SnBeTi3Ca3Na2S13 in I-4, aluminum substituting for beryllium by ML-hybrid DFT (HSE06) (remark: further charges may be stable) -> (+1/0) thermodynamic transition level above the valence band edge 2.3 eV
tetragonal CoPt(100)/orthorhombic perovskite NaMgF3(001) interface by ML-r2SCAN+rVV10 (remark: this method failed a lab check) -> W_sep 0.8 J/m^2
Cd dissolved in Ni at 450 K by ML-DFT (r2SCAN) -> free energy of grain boundary segregation -0.7 eV
(021) MgHg7Cs16F32 surface in Pmmm by ML-DFT (r2SCAN) -> E_surf 0.2 J/m^2
Ti4Mn12P7N in C2/m by ML-DFT (PBEsol) -> modulus of elasticity in shear 126 GPa
Ga2KCsCl8 in R-3 by ML-hybrid DFT (HSE06) -> predicted electronic band gap 6.2 eV
Al0.9375In0.0625As/ZnTe0.3125Se0.6875 heterojunction on a (110) Ge substrate by ML-HSE06+SOC (remark: this method failed a lab check) -> ΔEv (In0.0625Al0.9375As relative to ZnSe0.6875Te0.3125) 0.0 eV
EuSbO4 in C2/c by ML-DFT (r2SCAN) -> formation energy from the elements -2.3 eV/atom
Te-Fe-Ge glass (40 at.% Fe and 14 at.% Ge, balance Te) by ML-DFT (r2SCAN) (remark: a learned potential made the glass) -> low-frequency dielectric constant 20
GaPt4Mg2Ti in P1 by ML-DFT (r2SCAN) -> plasma energy ħω_p 3.5 eV
Sb-Te glass (37 at.% Te, balance Sb) by ML-r2SCAN+rVV10 (remark: a learned potential made the glass) -> density (d) 6.0 g/cc
AcFrF4 in P4/mmm by ML-DFT (r2SCAN) -> electron band mass 0.5 mₑ
Ta2Co6Ge2Te4O21 in C2, at 300 K by ML-r2SCAN+U -> lattice thermal conductivity κ_pure of isotopically pure material 2.5 W m-1 K-1
Rh2PdNiY4 in Imm2 by ML-DFT (r2SCAN) -> modulus of elasticity in shear 31 GPa
tin in I4_1/amd, lanthanum dissolved at low concentration by ML-DFT (r2SCAN) -> solution energy relative to the elemental solute -1.6 eV
Nb5S8 in C2/m by ML-DFT (PBEsol) -> predicted electronic band gap 0.0 eV